Machine-learning estimates, not calculations

Compound & Symmetry & System & Theory & Remark & Result \\
\hline
monoclinic ZrO2 & P21/c & W_Zr substitutional defect and Fe on the Zr sublattice side by side & ML-predicted HSE06 & shallow levels aren't counted & transition level above valence band (-1/-2) 3.99 eV \\
4H-SiC & - & substitutional Sb on the Si site paired with a single S atom replacing C at nearest-neighbour distance & surrogate HSE06 & shallow levels aren't counted & +1/0 thermodynamic level (from VBM) 3.12 eV \\
α-Al2O3 & - & Be_Al-Y_Al pair & ML-predicted HSE06 & shallow levels aren't counted & transition level for +1/0 relative to the VBM 1.01 eV \\
m-HfO2 & - & extra Mn atom between lattice sites adjacent to Ta occupying one Hf site & estimated HSE06 & shallow levels aren't counted & +3/+2 charge-state transition energy above the VBM 2.43 eV \\
zinc-blende BN & - & nearest-neighbour configuration of C occupying one B site and Sn substituting for B & ML-predicted HSE06 & shallow levels aren't counted & ε(+2/0) referenced to the valence band edge 3.89 eV \\
wurtzite AlN & - & vanadium interstitial next to bromine substituting for nitrogen & estimated HSE06 & shallow levels aren't counted & (3+/2+) CTL above the VBM 2.87 eV \\
silicon & - & complex of Ag in place of one Si atom and a F atom at an interstitial site & surrogate HSE06 & shallow levels aren't counted & location of ε(+1/0) above the valence band edge 0.44 eV \\
crystalline InGaZnO4, with Ga and Zn ordered in rows & - & Mg_In substitutional defect next to F at a site normally held by O & ML-predicted HSE06 & shallow levels aren't counted & ε(+1/0) above the valence band maximum 0.08 eV \\
wurtzite GaN & - & P_N substitutional defect adjacent to Ta substituting for Ga & ML-HSE06 & shallow levels aren't counted & transition level above valence band (+1/0) 2.83 eV \\